Estimated by a model fitted to DFT

{"compound": "In0.5Ga0.5As, with In and Ga in alternate (001) planes (the real alloy is mostly random)", "system": "Mo on In's site next to a vacancy of As", "method": "estimated HSE06", "binding energy associated with Mo_In(0) + v_As(+1) + e⁻ → Mo_In–v_As(0) [eV]": 0.4}
{"compound": "diamond-cubic Ge", "system": "nearest-neighbor pair of a C atom at an interstitial site and a Sb_Ge substitution", "method": "surrogate HSE06", "reaction energy gain for Sb_Ge(+1) + C_i(0) → Sb_Ge–C_i(+1) [eV]": 0.24}
{"compound": "ZnTe", "space_group": "F-43m", "system": "diffusing Sn interstitials in the +2 charge state, zinc-blende", "method": "surrogate r2SCAN", "migration barrier [eV]": 0.98}
{"compound": "Y2O3", "space_group": "Ia-3", "system": "-2 state of O-site Te with an adjacent O vacancy, bixbyite", "method": "ML-estimated HSE06", "migration barrier [eV]": 3.43}
{"compound": "hexagonal GaN", "system": "oxygen in place of one nitrogen atom next to yttrium on the gallium site", "method": "estimated HSE06", "equilibrium binding energy at the conduction band's bottom [eV]": 0.45}
{"compound": "garnet Y3Al5O12", "system": "interstitial vanadium diffusion, +5 charge state", "method": "ML-predicted DFT-r2SCAN", "migration barrier [eV]": 1.51}
{"compound": "wurtzite ZnO", "system": "nearest-neighbor pair of a copper interstitial and indium at a zinc site", "method": "surrogate HSE06", "complex binding energy with E_F at mid-gap [eV]": -0.49}
{"compound": "α-Al2O3", "space_group": "R-3c", "system": "Si replacing an Al atom next to Si substituting for O", "method": "ML-predicted HSE06", "remark": "shallow levels aren't counted", "ε(0/-1) above the valence band maximum [eV]": 4.66}